formula & symmetry & system & functional & remark & result \\
\hline
Tl$_{2}$Si$_{2}$O$_{5}$ & Fm$\bar{3}$ & neutral Si vacancy (V$_{Si}$), Si-rich & ML-r2SCAN & - & formation enthalpy 11.55 eV \\
BiGaO$_{3}$/KTa$_{0.75}$Nb$_{0.25}$O$_{3}$ interface, pseudomorphic on GdScO$_{3}$(001) & - & - & an ML model of a dielectric-dependent hybrid with spin–orbit coupling & this method failed a lab check & E$_{c}$(KTa$_{0.75}$Nb$_{0.25}$O$_{3}$) - E$_{c}$(BiGaO$_{3}$) -0.47 eV \\
La$_{2}$NiGeO$_{6}$ & R$\bar{3}$ & - & ML-r2SCAN & - & hole effective mass 1.75 m_e \\
Sr$_{0.5}$Pb$_{0.5}$HfO$_{3}$/LaScO$_{3}$ interface, pseudomorphic on SrHfO$_{3}$(001) & - & - & an ML model of a dielectric-dependent hybrid with spin–orbit coupling & this method failed a lab check & E$_{c}$(LaScO$_{3}$) - E$_{c}$(Sr$_{0.5}$Pb$_{0.5}$HfO$_{3}$) 1.13 eV \\
SrBiInO$_{4}$ & I4mm & (103)-oriented surface & ML-r2SCAN & - & ionization energy 4.97 eV \\
Y$_{3}$IrO$_{6}$ & R$\bar{3}$ & Zr-on-Y substitution (Zr$_{Y}$) & ML-HSE06 & further charges may be stable & (0/1−) defect level above the top of the valence band 2.36 eV \\
Y$_{5}$Zr$_{4}$Mo$_{3}$Ir$_{42}$ & P4/mmm & - & ML-r2SCAN & - & ΔH$_{f}$ -0.57 eV per atom \\
(Ta$_{2}$O$_{5}$)$_{0.389}$(TiO$_{2}$)$_{0.333}$(ZrO$_{2}$)$_{0.278}$ glass & - & - & ML-r2SCAN with HSE06's shift & a learned potential made the glass; this method failed a lab check & predicted band gap energy by the Tauc method 4.40 eV \\
Rb$_{2}$LiCoH$_{6}$ & Fm$\bar{3}$m & - & ML-r2SCAN+rVV10 & - & bulk elastic modulus 32.4 GPa \\
a-SiO$_{2}$/a-HfO$_{2}$ (oxide layer: 75% Ce + 25% W) & - & - & ML-r2SCAN & a learned potential made the glass; this method failed a lab check; the HfO2 is largely crystalline & gate threshold voltage shift -0.487 V \\
(SnO$_{2}$)$_{0.43}$(GeO$_{2}$)$_{0.33}$(ZnO)$_{0.24}$ glass & - & - & ML-r2SCAN+rVV10 & a learned potential made the glass & modulus of elasticity in tension 100 GPa \\
Pd$_{2}$SeBr$_{2}$ & I4$_{1}$/amd & - & ML-r2SCAN+rVV10 & - & hole effective mass 1.54 m_e \\